Estimates, from a fitted model

Table. ML-estimated average volume per atom [Å³].
orthorhombic Tl2Co2As2O7F2 (space group Pbcn) is 14.88
KRbZnP2O7 is 15.29
Re4B11O24 is 9.98
CdDyFeRbSe4 is 28.1
YH5C4SI2O7 is 15.45
Y2CrMnO8 is 12.14
LiBH8C4O4 is 8.83
Mn2Zr9Si8 is 17.29
InP4AgO12 is 13.31
CsTiAgSe3 is 27.4
Bi6CsI12Ti is 41.4
CeV8O6F4 is 11.24
BaAg1.6Au0.4Sb2 is 26.5
VP3 is 14.62
Nb5Mo4 is 16.73
CoH2C1.2Si0.8O4 is 11.76
SrCu(SO4)(OI)2 is 18.33
Mn3Ni2O8 is 9.83
triclinic ErRe2CuO8 (space group P1) is 12.61
CsTmSCl2O3 is 23.8
CaFeSi4O10 is 12.78
SbH5NO3F is 9.84
CuI3O4 is 19.28
hexagonal Ba3YGe2O9 (space group P63/mmc) is 16.15